# Surrogate-model predictions (not first-principles results)

We ran an ML model of a dielectric-dependent hybrid with spin–orbit coupling on the K₀.₅Ag₀.₅NbO₃/Sr₀.₅Pb₀.₅Hf₀.₅Ti₀.₅O₃ interface, pseudomorphic on PbSnO₃(001) (remark: this method failed a lab check) and found that its electron barrier from the first layer into the second is 1.22 eV.
We ran ML-DFT-r2SCAN on 90.7SiO₂–9.3Y₂O₃ glass (mol%) (remark: a learned potential made the glass) and found that its estimated gap with tail states is 4.86 eV.
We ran ML-DD-r2SCANH with spin-orbit coupling on C₂₄H₄₈N₂O₂ (P1̄) and found that its estimated band gap is 7.84 eV.
We ran ML-DFT-r2SCAN on Hf3Ti2Si3 (P63/mcm) and found that its estimated band gap is 0.00 eV.
We ran ML-r2SCAN+rVV10 on an Au(110) contact to 1L-SnO and found that its unrelaxed work of separation is 1.25 J/m².
When In and Sc on each other's sites in ScIn3 (R-3m) (charge: 0) is calculated with ML-DFT-r2SCAN, the energy to exchange two nearby atoms is 1.58 eV.
When largely disordered AlBe on amorphous ZrO₂ is calculated with ML-DFT-r2SCAN (remark: a learned potential made the glass; this method failed a lab check), the effective work function is 3.66 eV.
When crystalline TiZrC2 on amorphous ZrO2 with 4.5 O/nm² between them is calculated with ML-DFT-r2SCAN (remark: a learned potential made the glass; this method failed a lab check), the effective work function is 3.52 eV.
We ran ML-r2SCAN on a learned potential's paths on Zr vacancy (V_Zr) diffusion in YMg₆Zr (P6̄m2) (path: the easiest) and found that its migration barrier is 1.35 eV.
When K2NaAlP2 (P-3m1) is calculated with ML-DFT-r2SCAN, the static dielectric constant is 10.5.
When V_As in CsK₂BAs₂ (C2/c) is calculated with ML-r2SCAN+rVV10 with HSE06 band edges (remark: further charges may be stable), the transition level above valence band (+1/0) is 1.61 eV.
We ran ML-r2SCAN+rVV10 on V_Te[0] in Cd₁₅SnTe₁₆ (I4̄3m) (Te-rich) and found that its formation energy is 2.57 eV.
We ran ML-r2SCAN+rVV10 with HSE06 band edges on BaAg₅(112̄1) on an AlGaN₂(010) [wurtzite (10-10)] substrate, lattice match 4 (remark: this method failed a lab check) and found that its electron barrier is 2.26 eV.
When the (1 0 1̄) facet of C₆S₂H₁₂ (P2₁/c) is calculated with ML-r2SCAN+rVV10, the surface energy is 0.12 J/m².
When ZnSe/AlSb on GaAs(001) is calculated with ML-HSE06 with spin–orbit coupling (remark: this method failed a lab check), the electron barrier from the first layer into the second is -0.02 eV.
When ZnSi₂O₅ (P2₁) is calculated with ML-DFT-r2SCAN, the electronic permittivity by r2SCAN is 2.45.
When Te₃O₆(AsO₃)₂ (P3̄) is calculated with ML-DFT-r2SCAN, the formation energy is -1.07 eV per atom.
We ran ML-r2SCAN+U on NiInCrO₄ (P4₁22) and found that its hole mass is 7.9 m_e.
When ZrMgRuSi2 (R-3m) is calculated with ML-DFT-r2SCAN, the bulk modulus is 140 GPa.
When La₂YMg₆Al₃ (P3m1) is calculated with ML-DFT-r2SCAN, the plasma frequency is 2.54 eV.
When ZrSbMo₆ (C2/m) is calculated with ML-DFT-r2SCAN, the phonon-limited resistivity at 300 K is 29.9 μΩ cm.
We ran ML-r2SCAN with HSE06 band edges on O on P's site in BaP8 (P-1) (remark: further charges may be stable) and found that its transition level above valence band (+1/0) is 0.52 eV.
When the In₀.₃₁₂₅Ga₀.₆₈₇₅As₀.₂₅Sb₀.₇₅/Al₀.₈₇₅Ga₀.₁₂₅As₀.₁₈₇₅Sb₀.₈₁₂₅ interface, pseudomorphic on AlSb(001) is calculated with ML-HSE06 with spin–orbit coupling (remark: this method failed a lab check), the electron barrier from the first layer into the second is 0.77 eV.
When amorphous Ge32Sb16Te42Se10 is calculated with an ML model of a learned potential, the density is 5.52 g/cm³.